Q: What does ML-r2SCAN+rVV10 give for a-Te0.83S0.13In0.04 (remark: a learned potential made the glass)?
A: The density is 5.47 g/cm³.